Estimated by a model fitted to DFT

Within surrogate r2SCAN+rVV10, niobium phosphide (001) (I41md)/silver indium selenide (110) (I-42d) (remark: this method failed a lab check: work of separation) is found to have a work of separation (WoS) of 2.4 J/m². Within surrogate r2SCAN+rVV10, antimony selenide (100) (Pnma)/LiAlSi(110) (F-43m) is found to have a work of separation (WoS) of 0.8 J/m². scandium niobate (010) (P2/c)/calcium tungstate (101) (I41/a) was studied in surrogate r2SCAN+rVV10, where its work of separation (WoS) equals 0.9 J/m². Within surrogate r2SCAN+rVV10, HfW2(110) (Fd-3m)/copper(I) chloride (110) (F-43m) (remark: this method failed a lab check: work of separation) is found to have a work of separation (WoS) of 2.7 J/m². Within surrogate r2SCAN+rVV10, YGe(010) (Cmcm)/magnesium silicon arsenide (110) (I-42d) (remark: this method failed a lab check: work of separation) is found to have a work of separation (WoS) of 1.5 J/m². TbZn(110) (Pm-3m)/gallium nitride (10-10) (P63mc) was studied in surrogate r2SCAN+rVV10 (remark: this method failed a lab check: work of separation), where its work of separation (WoS) equals 2.2 J/m². copper germanium telluride (121) (Imm2)/Cu3Sn(100) (Pmmn) was studied in surrogate r2SCAN+rVV10, where its work of separation (WoS) equals 1.2 J/m². Fd-3m LaPt2(100) on C2221 BaNb2O6(021) was studied in surrogate r2SCAN+rVV10 (remark: this method failed a lab check: work of separation), where its work of separation (WoS) equals 1.5 J/m².